Surrogate-model predictions

When a film of HfC(100) (Fm-3m) on SnO2(100) (P4_2/mnm) is calculated with ML-predicted r2SCAN+rVV10 (remark: this method failed a lab check: work of separation), the work of separation is 1.78 J/m². We ran ML-predicted r2SCAN+rVV10 on a film of ZnPdF6(0001) (R-3) on C(111) (Fd-3m) and found that its work of separation is 1.72 J/m². When Fm-3m TaN(100) on F-43m HoNiSb(110) is calculated with ML-predicted r2SCAN+rVV10 (remark: this method failed a lab check: work of separation), the work of separation is 1.84 J/m². We ran ML-predicted r2SCAN+rVV10 on a film of YGa2(11-20) (P6/mmm) on NbN(10-12) (P-6m2) and found that its work of separation is 2.82 J/m². When a film of LaCuO3(11-20) (R-3c) on Ho2O3(110) (Ia-3) is calculated with ML-predicted r2SCAN+rVV10 (remark: this method failed a lab check: work of separation), the work of separation is 1.76 J/m². When a film of VN(100) (Fm-3m) on BaMg2P2(10-11) (P-3m1) is calculated with ML-predicted r2SCAN+rVV10 (remark: this method failed a lab check: work of separation), the work of separation is 0.89 J/m². We ran ML-predicted r2SCAN+rVV10 on I-4 Cu2ZnGeTe4(001) on I-43m Li3NbO4(100) and found that its work of separation is 0.57 J/m². We ran ML-predicted r2SCAN+rVV10 on a film of YbIn(110) (Pm-3m) on TiSi2(001) (Cmcm) and found that its work of separation is 1.94 J/m². When a film of BaF2(110) (Fm-3m) on As2Se3(010) (P2_1/c) is calculated with ML-predicted r2SCAN+rVV10, the work of separation is 0.35 J/m². We ran ML-predicted r2SCAN+rVV10 on a film of CdS(110) (F-43m) on GaAs(100) (F-43m) and found that its work of separation is 0.9 J/m². When a film of BeO2H2(011) (P2_12_12_1) on KErTe2(10-11) (R-3m) is calculated with ML-predicted r2SCAN+rVV10, the work of separation is 0.51 J/m². We ran ML-predicted r2SCAN+rVV10 on a film of TiSe2(0001) (P-3m1) on IrGe4(0001) (P3_121) and found that its work of separation is 1.03 J/m². We ran ML-predicted r2SCAN+rVV10 on a film of Mg2Sn(110) (Fm-3m) on HfSe3(001) (P2_1/m) and found that its work of separation is 0.69 J/m². When a film of HgPo(100) (Fm-3m) on CaCN2(01-12) (R-3m) is calculated with ML-predicted r2SCAN+rVV10 (remark: this method failed a lab check: work of separation), the work of separation is 0.31 J/m². When P63/mmc Ti3Al(20-21) on P63/mmc Mg(0001) is calculated with ML-predicted r2SCAN+rVV10, the work of separation is 2.42 J/m². We ran ML-predicted r2SCAN+rVV10 on a film of TiSe(10-10) (P6_3/mmc) on Cu2SnTe3(121) (Imm2) and found that its work of separation is 0.88 J/m². We ran ML-predicted r2SCAN+rVV10 on the W(110)/scheelite-structured CaWO4(112) interface (remark: this method failed a lab check: a work of adhesion's change between two substrates) and found that its work of separation is 1.21 J/m². When P-6m2 WC(10-11) on Fd-3m YRh2(100) is calculated with ML-predicted r2SCAN+rVV10, the work of separation is 3.86 J/m². We ran ML-predicted r2SCAN+rVV10 on a film of InBi(001) (P4/nmm) on VNi3(001) (I4/mmm) and found that its work of separation is 1.64 J/m². We ran ML-predicted r2SCAN+rVV10 on a film of YGe3(021) (Cmcm) on Mo(111) (Im-3m) and found that its work of separation is 3.6 J/m². When a film of KPrO2(10-14) (R-3m) on HfO2(100) (P4_2/nmc) is calculated with ML-predicted r2SCAN+rVV10, the work of separation is 1.57 J/m². When I-42d MgGeAs2(110) on I-42d MgSiAs2(110) is calculated with ML-predicted r2SCAN+rVV10, the work of separation is 1.51 J/m². We ran ML-predicted r2SCAN+rVV10 on a film of MoSi2(001) (I4/mmm) on SrMg2N2(0001) (P-3m1) (remark: this method failed a lab check: work of separation) and found that its work of separation is 1.99 J/m². We ran ML-predicted r2SCAN+rVV10 on a film of MoP(10-10) (P-6m2) on BAs(100) (F-43m) (remark: this method failed a lab check: work of separation) and found that its work of separation is 2.05 J/m².